a-Te$_{55}$As$_{32}$Ge$_{13}$ by ML-r²SCAN+rVV10 (remark: a learned potential made the glass) → volumetric mass density 5.29 g/cm^3
amorphous Si50Ba42Zr8 oxynitride with 64% N by ML-r²SCAN+rVV10 (remark: a learned potential made the glass) → volumetric mass density 4.46 g/cm^3
amorphous Zr51Ti22Y15La12 oxide by ML-r²SCAN+rVV10 (remark: a learned potential made the glass) → volumetric mass density 5.27 g/cm^3
a-Ba$_{0.69}$Sr$_{0.31}$O by ML-r²SCAN+rVV10 (remark: a learned potential made the glass) → volumetric mass density 5.20 g/cm^3
amorphous Sb56Sr25W19 oxide by ML-r²SCAN+rVV10 (remark: a learned potential made the glass) → volumetric mass density 5.67 g/cm^3
amorphous SiO$_2$-doped SrO (24 mol% SiO$_2$) by ML-r²SCAN+rVV10 (remark: a learned potential made the glass) → volumetric mass density 4.19 g/cm^3
a-Al$_2$O$_3$-ZrO$_2$-SiO$_2$ (44.4 mol% ZrO$_2$ and 7.4 mol% SiO$_2$, balance Al$_2$O$_3$) by ML-r²SCAN+rVV10 (remark: a learned potential made the glass) → volumetric mass density 3.95 g/cm^3
amorphous Fe68B11Ga7La14 by ML-r2SCAN (remark: a learned potential made the glass) → volumetric mass density 6.98 g/cm^3